Surrogate-model predictions

When trigonal MgBe2N2(0001) covered by α-BiNbO4(100) is calculated with ML-estimated r²SCAN+rVV10, the W_sep is 1.1 J/m².
We ran ML-estimated r²SCAN+rVV10 on rhombohedral MnTiO3(0001) covered by hexagonal Zn(0001) (remark: this method failed a lab check: work of separation) and found that its W_sep is 1.2 J/m².